Estimates for ideal, clean interfaces

Q: What does surrogate r2SCAN+rVV10 give for the Yb(110) (Fm-3m)/Y3Ge5(001) (Fdd2) interface?
A: The ideal work of separation is 2.19 J/m2.

Task: estimate the surrogate r2SCAN+rVV10 result for the SrHg(110) (Pm-3m)/PtSi(100) (Pnma) interface.
Answer: ideal work of separation 2.19 J/m2

Task: estimate the surrogate r2SCAN+rVV10 result for the Y2BiO2(001) (I4/mmm)/AuBr(001) (P4_2/ncm) interface (remark: this method failed a lab check: work of separation).
Answer: ideal work of separation 2.74 J/m2

Task: estimate the surrogate r2SCAN+rVV10 result for Fm-3m CoSi2(111) on Fm-3m KBr(100) (remark: this method failed a lab check: work of separation).
Answer: ideal work of separation 0.42 J/m2

Task: estimate the surrogate r2SCAN+rVV10 result for the La(0001) (P6_3/mmc)/HfS3(001) (P2_1/m) interface (remark: this method failed a lab check: work of separation).
Answer: ideal work of separation 2.21 J/m2

Q: What does surrogate r2SCAN+rVV10 give for Pm-3n W(110) on I4/mmm OsAl2(101) (remark: this method failed a lab check: work of separation)?
A: The ideal work of separation is 4.5 J/m2.

Task: estimate the surrogate r2SCAN+rVV10 result for P42/mnm TiO2(100) on Pnma SrSnO3(010).
Answer: ideal work of separation 0.68 J/m2

Q: What does surrogate r2SCAN+rVV10 give for I4/m Hf5Te4(110) on Pnnm OsAs2(010) (remark: this method failed a lab check: work of separation)?
A: The ideal work of separation is 1.24 J/m2.

Q: What does surrogate r2SCAN+rVV10 give for Im-3m V(110) on P-3m1 Sm2O2S(01-11) (remark: this method failed a lab check: work of separation)?
A: The ideal work of separation is 2.29 J/m2.

Task: estimate the surrogate r2SCAN+rVV10 result for the Ti2AlN(0001) (P6_3/mmc)/Ti5Al2C3(0001) (R-3m) interface.
Answer: ideal work of separation 4.79 J/m2

Q: What does surrogate r2SCAN+rVV10 give for Fm-3m NdSe(100) on P4/mmm CuAu(110)?
A: The ideal work of separation is 1.78 J/m2.

Q: What does surrogate r2SCAN+rVV10 give for the HoHg(110) (Pm-3m)/TbTe(100) (Fm-3m) interface?
A: The ideal work of separation is 1.35 J/m2.

Q: What does surrogate r2SCAN+rVV10 give for the GdTaO4(010) (P2/c)/MgTi2O5(001) (Cmcm) interface?
A: The ideal work of separation is 1.19 J/m2.

Q: What does surrogate r2SCAN+rVV10 give for the VIr3(111) (Pm-3m)/YPt2(111) (Fd-3m) interface?
A: The ideal work of separation is 4.32 J/m2.

Q: What does surrogate r2SCAN+rVV10 give for the YSi2(10-10) (P6/mmm)/ZrPtGe(001) (Pnma) interface?
A: The ideal work of separation is 3.03 J/m2.

Task: estimate the surrogate r2SCAN+rVV10 result for the TbAs(100) (Fm-3m)/ZnIn2Te4(001) (I-4) interface (remark: this method failed a lab check: work of separation).
Answer: ideal work of separation 0.61 J/m2

Task: estimate the surrogate r2SCAN+rVV10 result for the W(111) (Pm-3n)/Rb2Te(111) (Fm-3m) interface (remark: this method failed a lab check: work of separation).
Answer: ideal work of separation 1 J/m2

Task: estimate the surrogate r2SCAN+rVV10 result for the Nb3S4(10-10) (P6_3/m)/SrY2O4(001) (Pnma) interface (remark: this method failed a lab check: work of separation).
Answer: ideal work of separation 1.69 J/m2

Q: What does surrogate r2SCAN+rVV10 give for the CoF2(101) (P4_2/mnm)/BaPdS2(110) (Cmcm) interface?
A: The ideal work of separation is 0.65 J/m2.

Q: What does surrogate r2SCAN+rVV10 give for the Sr3P4(110) (Fdd2)/RbF(100) (Fm-3m) interface?
A: The ideal work of separation is 0.51 J/m2.

Q: What does surrogate r2SCAN+rVV10 give for the Na(111) (Im-3m)/TiSe2(0001) (P-3m1) interface?
A: The ideal work of separation is 1.27 J/m2.

Q: What does surrogate r2SCAN+rVV10 give for the B13C2(01-15) (R-3m)/AgScO2(0001) (R-3m) interface (remark: this method failed a lab check: work of separation)?
A: The ideal work of separation is 2.05 J/m2.

Task: estimate the surrogate r2SCAN+rVV10 result for the ZnSnF6(01-12) (R-3)/Ag2BaGeS4(110) (I-42m) interface.
Answer: ideal work of separation 0.4 J/m2

Task: estimate the surrogate r2SCAN+rVV10 result for I4/mmm In(001) on P-6m2 ZrTe(10-10).
Answer: ideal work of separation 0.62 J/m2